According to ML-DFT (r2SCAN), a-SiO2-B2O3-CaO (molar ratio 79.1:13:7.9) (remark: a learned potential made the glass) has a dielectric constant κ (static) of 4.34.

According to ML-r2SCAN+rVV10, orthorhombic SrScP2S6 (Pmn21, No. 31) (remark: without LO-TO splitting) has an ω_max(Γ) of 605 cm⁻¹.

At the ML-DFT (r2SCAN) level, orthorhombic NiTiN2 (Pna21, No. 33) shows a predicted Eg of 0.57 eV.

According to ML-hybrid DFT (HSE06), cubic TiMnIrSi (F-43m, No. 216) has a predicted Eg of 1.35 eV.

At the ML-DFT (r2SCAN) level, cubic LaHTe (P213, No. 198) shows a ΔEf of -1.39 eV/atom.

According to ML-DFT (r2SCAN), the tetragonal NbVSi (1 0 0) surface (P4/nmm, No. 129) has a vacuum work function of 4.04 eV.

According to an ML model of a learned potential, a-SiO2-Al2O3-TiO2-Y2O3 (molar ratio 42.8:20.1:31.4:5.7) has a ρ of 3.10 g/cm3.

At the ML model of a dielectric-dependent hybrid + SOC level, the LaGa0.75Lu0.25O3/PbSnO3 heterojunction, strained to K0.5Ag0.5TaO3 (001) (remark: this method failed a lab check) shows a valence band step from PbSnO3 to LaGa0.75Lu0.25O3 of -0.39 eV.

According to ML-r2SCAN+rVV10 with HSE06 band edges, the hexagonal NbN(10-10)/triclinic CaGe2O5(10-1) interface, coincidence cell 2 (remark: this method failed a lab check) has a Schottky barrier to the conduction band of 1.62 eV.

According to ML-DFT (r2SCAN), tetragonal Y2AgZn3Al4 (P-4m2, No. 115) has a plasma energy of 4.95 eV.

According to ML-r2SCAN+rVV10 with HSE06 band edges, the cubic ScPt3(100)/trirutile MgSb2O6(100) interface (remark: this method failed a lab check) has a Schottky barrier to the conduction band of 0.02 eV.

At the ML-r2SCAN+rVV10 level, monoclinic ThBr2Cl2 (C2/m, No. 12) shows a hole mass of 2.31 m₀.